A machine-learned model estimated all of the following values to approximate the stated functional; they are not calculations or measurements. Some random noise has been added.

With ML-predicted HSE06, the binding energy E$_{b}$ for neutral pair from neutral constituents (energy cost of separating the pair) for a Zn interstitial neighboring a Ta interstitial in c-BN is about 2.2 eV.
For reference, the ML-predicted r2SCAN+rVV10 relaxed separation work for the Au(111)-on-NbSi2(11-21) interface carrying 5.2 H atoms per square nanometre (remark: this method has passed no lab check, and failed one on pairs that react) is about 1.92 J m⁻².
For a system consisting of the Ti interstitial added to a vacancy decorated with three Zn on adjacent substitutional sites in diamond cubic Si (Fd-3m) (remark: all defects neutral), the ML-predicted HSE06 incremental interstitial binding energy is 2.0 eV.
For the Au(111)/Sr-terminated SrHfO3(101) boundary decorated with 0.65 ML of H (remark: not checked against measurements), the relaxed separation work at the ML-predicted r²SCAN level of theory is about 1.0 J m⁻².
We consider the Al-Ni pair (Al_i–Ni_i) in theta-alumina, for which the ML-predicted HSE06 E_b for neutral pair from neutral constituents (positive = bound) is -0.1 eV.
What does ML-predicted HSE06 give for the binding energy (positive if they attract) (between neutral defects) of N on Ge's site next to interstitial Al in diamond-cubic Ge (Fd-3m)? 3.6 eV.
Question: For the Ni_i defect bound to a vacancy whose nearest neighbours include two C in α-germanium (remark: all defects neutral), what is the incremental interstitial binding energy in ML-predicted HSE06? Answer: about 3.4 eV.
Using ML-predicted HSE06, we find that the binding energy (positive if they attract) (between neutral defects) for Ru_Zn-Alᵢ in zinc telluride (#216) is 1.79 eV.
ML-predicted HSE06 predicts the binding energy (positive if they attract) (between neutral defects) for the Zr(Cu)-P(O) complex in cuprite Cu2O to be 1.91 eV.
Entry for Au_Zn–Crᵢ in IGZO (P2/m, atomically ordered alloy): ML-predicted HSE06 binding energy (positive if they attract) (between neutral defects) = 4.0 eV.
What does ML-predicted r²SCAN give for the segregation energy of interstitial Cu at the boundary between Si(111) and a film of Ca (remark: an idealized interface)? -2.2 eV.
